ML-DD-r²SCANH with spin-orbit coupling predicts that Cs₂NaLiMo₂O₈ in F4̄3m, cubic has an E_g^dir − E_g (DD-r2SCANH) of 0.02 eV.
ML-r²SCAN+rVV10 predicts that a-In₂O₃-Al₂O₃-SiO₂ (molar ratio 41.1:20.2:38.7) (remark: a learned potential made the glass) has a mean number of nearest neighbours around a cation of 4.9.
ML-r²SCAN predicts that Ag3SbO4 in P41 has a r²SCAN bandgap excluding SOC of 0.2 eV.
ML-r²SCAN gives Sc2MnGe in Immm an interband contribution to ε_2 at 3 eV of 12.
ML-r²SCAN gives the barium bismuth sulfide BaBi₂S₄ in R3̄m, rhombohedral a r²SCAN bandgap excluding SOC of 1.3 eV.
ML-r²SCAN predicts that LiCrFe₂GeO₇ in P1, triclinic has a C12 of 137 GPa.
ML-r²SCAN gives BaLi₆Cr₂O₈F₄ in I4̄, tetragonal an energy-harvesting figure of merit FOM_max of 1.5 GPa.
ML-r²SCAN and HSE06 gives the radium strontium vanadium oxide RaSr₂V₂O₈ in I4̄2d, tetragonal a maximum piezoelectric strain constant in shear of 5 pC/N.